1. BaS (Pm-3m), (100) surface: ML-r2SCAN+rVV10 predicted energy gap at the surface 1.66 eV
2. Zr6PdSb2 (P-62m): ML-r2SCAN figure of merit ρ_0λ 18.2 ×10⁻¹⁶ Ω m²
3. PrBi2O4Cl (P4/mmm): ML-r2SCAN hole effective mass m_h* in the (001) plane 1.14 m_0
4. Mg15Zn3SnRh5 (Imm2): ML-r2SCAN small-sphere absorption in water over the 700–1350 nm range 4.60 μm²/μm³
5. Hg3Zn4Se7 (P63): ML-r2SCAN sub-bandgap reflectance 0.237
6. Rb4Sn2Te7 (C2/c): ML-r2SCAN E_g (r2SCAN, no SOC) 1.35 eV
7. NiMn2Al5 (I4/mmm): ML-r2SCAN optical reflectivity R at 650 nm 55.9 %
8. amorphous Sn65In28P7 oxide: ML-r2SCAN with HSE06's shift (remark: a learned potential made the glass; this method failed a lab check) refractive index n at λ = 633 nm 2.043